Learned estimates of DFT results for real and hypothetical materials (not calculations)

Sc3Ga2Co8Cu2Ru(110) surface (Pm, no. 6) | ML-DFT-r2SCAN | surface energy σ: 1.96 J m-2
Sc3PtCu2 (P-3m1), (10-13) surface | ML-DFT-r2SCAN | surface energy σ: 1.46 J m-2
Y15Al30Fe5Pd7Rh12(100) surface (P4mm, no. 99) | ML-DFT-r2SCAN | surface energy σ: 1.61 J m-2
Ru2CuSn (Pm), (10-2) surface | ML-DFT-r2SCAN | surface energy σ: 1.65 J m-2
CsPdBi2(001) surface (I-42d, no. 122) | ML-r²SCAN+rVV10 | surface energy σ: 0.33 J m-2
Sr2Pb2As3P (C2), (31-1) surface | ML-r²SCAN+rVV10 | surface energy σ: 0.58 J m-2
Tl3OI(210) surface (Pm-3m, no. 221) | ML-DFT-r2SCAN | surface energy σ: 0.16 J m-2
Zr3Ti3Al4Ni6 (C2/m), (10-2) surface | ML-DFT-PBEsol | surface energy σ: 2.17 J m-2
silver indium diselenide(11-20) surface (P3m1, no. 156) | ML-r²SCAN+rVV10 | surface energy σ: 0.37 J m-2
Sr2IrGa7(100) surface (I-43m, no. 217) | ML-DFT-r2SCAN | surface energy σ: 0.89 J m-2
CaGa2Ge2(0001) surface (P3_221, no. 154) | ML-DFT-r2SCAN | surface energy σ: 0.79 J m-2
LaCdP2(100) surface (Imm2, no. 44) | ML-DFT-r2SCAN | surface energy σ: 0.82 J m-2
CaCuO2(11-20) surface (R-3m, no. 166) | ML-DFT-r2SCAN | surface energy σ: 0.85 J m-2
SrCo3Ga2(21-31) surface (P6/mmm, no. 191) | ML-DFT-r2SCAN | surface energy σ: 1.27 J m-2
Ni3Pt(011) surface (P2_1/m, no. 11) | ML-DFT-r2SCAN | surface energy σ: 2.09 J m-2
Cs2NaGdHF5(0001) surface (P3m1, no. 156) | ML-DFT-r2SCAN | surface energy σ: 0.28 J m-2